Estimated by a model fitted to DFT

With surrogate r2SCAN+rVV10, we obtain for the hexagonal PtSn(10-10)/cubic Li2S(111) interface (remark: this method failed a lab check: work of separation) a work of separation (WoS) of 0.49 J m⁻².
With surrogate r2SCAN+rVV10, we obtain for P3221 SiO2(01-11) on Pmmm KAuO2(001) a work of separation (WoS) of 0.79 J m⁻².
Calculations on P63/mmc Ru(0001) on R-3m TlBiTe2(0001) with surrogate r2SCAN+rVV10 (remark: this method failed a lab check: work of separation) yield a work of separation (WoS) of 0.98 J m⁻².
Calculations on In(101) on MgO(001) (rock salt structure) with surrogate r2SCAN+rVV10 (remark: this method failed a lab check: a work of adhesion's change between two substrates) yield an interfacial cleavage energy of 0.4 J m⁻².
Calculations on the cubic HfN(100)/hexagonal ScB2(10-11) interface with surrogate r2SCAN+rVV10 yield a work of separation (WoS) of 2.12 J m⁻².
Calculations on P42/mnm MoO2(101) on Pm-3m Pd3Sn(111) with surrogate r2SCAN+rVV10 yield a work of separation (WoS) of 1.86 J m⁻².
Calculations on the cubic ErSb(100)/cubic PtAs2(100) interface with surrogate r2SCAN+rVV10 (remark: this method failed a lab check: work of separation) yield a work of separation (WoS) of 1.4 J m⁻².
With surrogate r2SCAN+rVV10, we obtain for the orthorhombic Co2Si(001)/tetragonal CoPt(100) interface a work of separation (WoS) of 5 J m⁻².
With surrogate r2SCAN+rVV10, we obtain for Pm-3m RuAl(100) on P63/mcm Y5Ge3(10-10) a work of separation (WoS) of 4.42 J m⁻².
With surrogate r2SCAN+rVV10, we obtain for the orthorhombic CaAg(001)/cubic HoTl(110) interface a work of separation (WoS) of 1.61 J m⁻².
Calculations on the cubic CaS(100)/tetragonal Na4OI2(001) interface with surrogate r2SCAN+rVV10 yield a work of separation (WoS) of 0.23 J m⁻².
With surrogate r2SCAN+rVV10, we obtain for Sn(100) on VSi2(0001) (C40 structure) (remark: this method has passed no lab check, and failed one on pairs that react) an interfacial cleavage energy of 1.67 J m⁻².
Calculations on the hexagonal Re(10-10)/rhombohedral GaGeTe(0001) interface with surrogate r2SCAN+rVV10 (remark: this method failed a lab check: work of separation) yield a work of separation (WoS) of 1.09 J m⁻².
Calculations on the cubic YPt2(110)/hexagonal Nb2AlC(0001) interface with surrogate r2SCAN+rVV10 yield a work of separation (WoS) of 4.43 J m⁻².
Calculations on the orthorhombic NiGe(001)/cubic Li2S(111) interface with surrogate r2SCAN+rVV10 (remark: this method failed a lab check: work of separation) yield a work of separation (WoS) of 0.59 J m⁻².
With surrogate r2SCAN+rVV10, we obtain for Fm-3m Cu(100) on Fm-3m Li2Te(110) (remark: this method failed a lab check: work of separation) a work of separation (WoS) of 1.08 J m⁻².
With surrogate r2SCAN+rVV10, we obtain for the cubic Li2S(111)/orthorhombic BaCl2(001) interface a work of separation (WoS) of 0.4 J m⁻².
Calculations on the orthorhombic ScGe(001)/hexagonal TaB2(0001) interface with surrogate r2SCAN+rVV10 yield a work of separation (WoS) of 3.34 J m⁻².
With surrogate r2SCAN+rVV10, we obtain for Cmc21 K2S3(110) on C2/m As2Te3(001) a work of separation (WoS) of 0.31 J m⁻².
With surrogate r2SCAN+rVV10, we obtain for the cubic Al(100)/cubic ZrRh3(111) interface a work of separation (WoS) of 4.41 J m⁻².
Calculations on the hexagonal Nb3S4(11-20)/orthorhombic Cu3Al(100) interface with surrogate r2SCAN+rVV10 yield a work of separation (WoS) of 1.19 J m⁻².
With surrogate r2SCAN+rVV10, we obtain for the cubic HfMo2(111)/cubic Li(100) interface a work of separation (WoS) of 2.47 J m⁻².
With surrogate r2SCAN+rVV10, we obtain for the cubic RhSi(111)/orthorhombic RuSb2(010) interface (remark: this method failed a lab check: work of separation) a work of separation (WoS) of 2.88 J m⁻².
Calculations on a film of RuAl(110) on Zr-terminated Zr2SnC(0001) with surrogate r2SCAN+rVV10 (remark: this method has passed no lab check, and failed one on pairs that react) yield an interfacial cleavage energy of 4.54 J m⁻².
With surrogate r2SCAN+rVV10, we obtain for the cubic NdTe(100)/monoclinic Ba2Bi2O5(100) interface (remark: this method failed a lab check: work of separation) a work of separation (WoS) of 0.87 J m⁻².
Calculations on Cmce Ga(100) on Fm-3m Pd(110) with surrogate r2SCAN+rVV10 yield a work of separation (WoS) of 4.33 J m⁻².
With surrogate r2SCAN+rVV10, we obtain for the hexagonal Ru(10-11)/cubic LiI(100) interface (remark: this method failed a lab check: work of separation) a work of separation (WoS) of 0.95 J m⁻².
Calculations on the cubic Cu(111)/tetragonal CdGeAs2(110) interface with surrogate r2SCAN+rVV10 (remark: this method failed a lab check: work of separation) yield a work of separation (WoS) of 1.76 J m⁻².
Calculations on Pd(001) on Si3N4(10−10) (β-silicon nitride structure) with surrogate r2SCAN+rVV10 (remark: this method failed its lab check) yield an interfacial cleavage energy of 2.58 J m⁻².
With surrogate r2SCAN+rVV10, we obtain for P63/mmc AuSn(0001) on Pm-3m LaPd3(111) a work of separation (WoS) of 2.28 J m⁻².
Calculations on R-3m Tl2O(0001) on P-3m1 MgI2(0001) with surrogate r2SCAN+rVV10 yield a work of separation (WoS) of 0.22 J m⁻².
Calculations on the cubic ScAl3(100)/cubic Li(111) interface with surrogate r2SCAN+rVV10 yield a work of separation (WoS) of 1.95 J m⁻².